Estimated by a model fitted to DFT

[estimated HSE06] monoclinic HfO2, Fe interstitial paired with C substituting for Hf at nearest-neighbour distance (remark: shallow levels aren't counted): transition level above valence band (0/-1) = 4.03 eV
[surrogate HSE06] zinc-blende GaSb, Cl on Sb's site next to Sn on Ga's site: binding energy (Fermi level at mid-gap) = 0.48 eV
[estimated HSE06] zinc-blende AlAs (space group F-43m), substitutional F on the As site next to an interstitial Fe atom: neutral complex dissociation energy = 1 eV
[surrogate r2SCAN] hexagonal La2O3, Li on the La site paired with a La vacancy with charge -5: rate-limiting migration barrier = 1.23 eV